# Estimates from a network trained on simulations for possibly hypothetical materials (not first-principles results)

[ML-r²SCAN+U] Pr₂MgZnPb₄O₁₂ [Fm3̄m]: K0 = 132 GPa
[ML-r²SCAN+rVV10] Al2WO6 [Pnma]: K0 = 183 GPa